Properties predicted by machine learning for materials that may not exist (not calculations)

Calculations on melt-quenched amorphous yttrium barium titanium oxynitride (Ba/(Y+Ba+Ti) = 0.34, Ti/(Y+Ba+Ti) = 0.28, N/(N+O) = 0.44) with ML-r2SCAN with HSE06's shift (remark: a learned potential made the glass; this method failed a lab check) yield a predicted optical gap E<sub>opt</sub> from Tauc extrapolation of 3.07 eV.

Calculations on amorphous Al43Si39Hf18 oxide with ML-r2SCAN with HSE06's shift (remark: a learned potential made the glass; this method failed a lab check) yield a predicted optical gap E<sub>opt</sub> from Tauc extrapolation of 6.14 eV.

With ML-r2SCAN with HSE06's shift, we obtain for melt-quenched amorphous Si<sub>0.48</sub>B<sub>0.32</sub>Al<sub>0.2</sub>O<sub>1.74</sub> (remark: a learned potential made the glass; this method failed a lab check) a predicted optical gap E<sub>opt</sub> from Tauc extrapolation of 7.32 eV.

Calculations on amorphous Ta44Zr23Co17Ge16 oxide with ML-r2SCAN with HSE06's shift (remark: a learned potential made the glass; this method failed a lab check) yield a predicted optical gap E<sub>opt</sub> from Tauc extrapolation of 4.69 eV.